Neither calculated nor measured, every value below is a machine-learned model's estimate of what the named method would find. Some random noise has been added.

The short answer is that the surrogate HSE06 binding energy Eb (> 0 is attractive) for neutral defects for a ruthenium–copper defect pair (Ru_Ge–Cu_Ge) in Ge is about 0.4 eV.
With surrogate r²SCAN+rVV10, the film-substrate work of separation (including relaxation, with the impurity remaining on the surface where it is more stable) for CuZn(110) deposited over an amount of N equivalent to 0.55 ML on C40-type TaSi2(11-21) (remark: this method has passed no lab check, and failed one on pairs that react) is 1.0 J m-2.
For the binding energy (positive if they attract) (between neutral defects) for S on O's site next to interstitial H in wurtzite ZnO (P63mc), the surrogate HSE06 value is about 0.3 eV.
Modelling a cobalt dopant on a silicon site adjacent to a carbon interstitial (Co_Si–Cᵢ) in zinc-blende Si₀.₅Ge₀.₅ (ordered arrangement of the alloy atoms) with surrogate HSE06, one finds that the complex binding energy for neutral pair from neutral constituents (energy cost of separating the pair) is 1.64 eV.
Next is a single As atom replacing Si at the plane of contact between VPt2 and Si(110) (remark: an idealized interface), where surrogate r²SCAN puts the segregation energy per dopant atom at -0.65 eV.
Using surrogate r²SCAN, we find that the segregation energy (minimum dopant energy over interface sites minus its energy within the semiconductor) for the Ru interstitial located at the Si(110)/Ga boundary (remark: an idealized interface) is -2.08 eV.
Using surrogate r²SCAN, we find that the segregation energy (final minus initial energy as the dopant leaves the semiconductor interior for the best interface site) for a single B atom replacing Si at the interface of Re on SiGe(001) (remark: an idealized interface) is -0.8 eV.
Q: What is the surrogate HSE06 pairing energy for neutral defects (positive = bound) for a pair made of the Al vacancy and Mg replacing Al in B3 AlAs? A: 0.4 eV.
We report the surrogate HSE06 binding energy of the complex (energy cost of separating the pair) for neutral defects for a vacancy–Bi defect pair (V_{Ge}–Bi_{Ge}) in zincblende Si0.5Ge0.5 (an ordered alloy) as about 1.9 eV.
Using surrogate HSE06, we find that the total neutral-cluster binding energy for the dopant-decorated vacancy SnIn3V in diamond-cubic Ge (Fd-3m) is 3.4 eV.
Estimated best-site segregation energy for an interstitial Hf atom at the SiGe(001) face beneath a layer of YCu2 (remark: an idealized interface) (surrogate r²SCAN): about -2.9 eV.
Surrogate r²SCAN+rVV10 | the interface between CuAu(101) and TaN(110) (rock salt type) containing O at 0.83 monolayer coverage (remark: this method has passed no lab check, and failed one on pairs that react) | work of separation (relaxed, with the impurity staying on whichever surface gives the lower energy) | about 0.17 J m-2
Applied to the W(110)/TaN-terminated ε-Fe2N-type Ta2N(10-11) interface with a sheet density of 1.1e15 O atoms per cm² (remark: not checked against measurements), surrogate r²SCAN gives the relaxed work of separation as 1.86 J m-2.
For an interface between YGe (CrB type) and Si(110) containing the Ga_Si substitutional defect (remark: an idealized interface), the interface segregation energy (referenced to the dopant inside the semiconductor, negative if the best interface site attracts it) at the surrogate r²SCAN level of theory is -0.6 eV.
